Machine-learning estimates, not calculations

According to ML-predicted HSE06, the Ta_Ga-Fe_i complex in gallium mononitride has a binding energy for neutral defects (> 0 is attractive) of 0.65 eV. According to ML-estimated HSE06, the Al_W-Li_W complex in 2H-tungsten(IV) selenide has a binding energy for (Al_W–Li_W)³⁻ formed from Al_W²⁻ + Li_W¹⁻ (> 0 is attractive) of 0.33 eV. At the estimated HSE06 level, Mg substituting for Hf next to vanadium in an interstitial position in monoclinic hafnium(IV) oxide (space group P2_1/c) shows a binding energy for neutral defects (> 0 is attractive) of 6.48 eV. At the surrogate HSE06 level, the Mg_Ge-W_Ge complex in germanium shows a binding energy for neutral defects (> 0 is attractive) of 2.52 eV. According to ML-HSE06, the F_i-Na_i complex in zinc-blende ZnS (space group F-43m) has a binding energy for E_F at the VBM (> 0 is attractive) of 0.01 eV. According to ML-predicted HSE06, the Ca_Zr-Li_Zr complex in monoclinic zirconium(IV) oxide (space group P2_1/c) has a binding energy for (Ca_Zr–Li_Zr)¹⁻ formed from Ca_Zr⁰ + Li_Zr¹⁻ (> 0 is attractive) of 1.26 eV. According to ML-estimated HSE06, the Be_Al-Co_i complex in corundum (aluminum(III) oxide) has a binding energy for neutral defects (> 0 is attractive) of 6.63 eV. According to estimated HSE06, a vacancy of Mg next to a vacancy of O in MgO (space group Fm-3m) has a binding energy for (Vac_Mg–Vac_O)²⁻ formed from Vac_Mg²⁻ + Vac_O⁰ (> 0 is attractive) of 0.02 eV.